Predictions of a model fitted to DFT for real and hypothetical materials (not simulated directly):

When Hf4C3F2 [P-3m1, No. 164] is calculated with ML-DFT (r2SCAN), the heat of formation is -1.81 eV atom⁻¹. We ran ML-DFT (r2SCAN) on TlCu3Re6Te3Se3S5 [R3c, No. 161] and found that its heat of formation is -0.38 eV atom⁻¹.